Machine-learning estimates (not simulated directly).

With ML-r2SCAN meta-GGA, we obtain for La6O8(O2) (space group P4/mcc, No. 124) a formation energy of -3.43 eV/atom.

Calculations on the yttrium fluoride (101) [Pnma]/zirconia (11-1) [P21/c] interface with ML-r2SCAN+rVV10 (remark: this method failed a lab check) yield a work of separation of 1.35 J/m².

With ML-r2SCAN with HSE06 band edges, we obtain for the β-Ga2O3 (100)–nickel disilicide interface (remark: this method failed a lab check) an electron barrier of 0.45 eV.

Calculations on GaAsSe (space group P63mc, No. 186) with ML-r2SCAN+rVV10 yield a bulk modulus of 30.6 GPa.

Calculations on the titanium carbide (100)/ML MoSSe (S side down) junction with ML-r2SCAN+rVV10 yield a unrelaxed work of separation of 0.48 J/m².

With ML-r2SCAN+rVV10, we obtain for V(Sc)× in LiZn3Sc2S6 (space group P3m1, No. 156) (Sc-rich) a formation energy of 2.82 eV.

Calculations on In(Se) in TlAs2Se3 (space group Pnma, No. 62) with ML-HSE06 hybrid DFT (remark: further charges may be stable) yield a transition level above valence band (0/-1) of 0.95 eV.

With ML-r2SCAN+rVV10, we obtain for the technetium (0001) [P63/mmc]/CaCdO2 (11-1) [C2/m] interface (remark: this method failed a lab check) a work of separation of 1.57 J/m².

With ML-r2SCAN meta-GGA, we obtain for a Ca2ScCoO5(103) slab (space group Pnma, No. 62) an ionization energy of 4.39 eV.

Calculations on the (100) surface of BaC2 (space group I-4m2) with ML-r2SCAN meta-GGA yield an ionization energy of 4.39 eV.

With ML-r2SCAN+U+rVV10, we obtain for Cd3MnCl8 (space group R-3m) a mean electron effective mass of 0.41 m_e.

With ML-r2SCAN meta-GGA, we obtain for amorphous Fe57Ni19P12B12 (remark: a learned potential made the glass) a density of 7.34 g/cm³.

Calculations on a FeRuSi2(001) slab (space group P21, No. 4) with ML-r2SCAN meta-GGA yield an adsorption energy of H by r2SCAN of -0.26 eV.

With ML-r2SCAN meta-GGA, we obtain for UBi3MoP2O12F3 (space group Pc) an electronic permittivity of 4.30.

With ML-r2SCANh, we obtain for Mg2Sn6O11N2 (space group Cm, No. 8) (remark: without LO-TO splitting) a highest zone-center phonon frequency of 800 cm-1.

Calculations on amorphous As43Ga14S43 with ML-HSE06 hybrid DFT (remark: a learned potential made the glass) yield an estimated gap without tail states of 2.08 eV.